Estimates, from a fitted model

compound | ML-estimated ion-clamped dielectric constant
Sn3.808Ge0.2P2.92: 21.3
CaHf(BO3)2: 3.21
Bi0.22Y0.78VO4: 4.33
cubic SrCr2S4 (space group Fd-3m): 6.8
Te4I2O15: 4.33
H2OsO3: 9.1
FeP3: 18.4
Zn0.1Cu0.9O: 6.9